A fitted model's guesses for real and hypothetical materials.

When MoV6BiSr4O22 [No. 1] is calculated with ML-DFT (r2SCAN), the predicted band gap Eg is 0.73 eV.
We ran ML-DFT (r2SCAN) on Ti5TaCo4 [P4/mmm] and found that its predicted band gap Eg is 0.00 eV.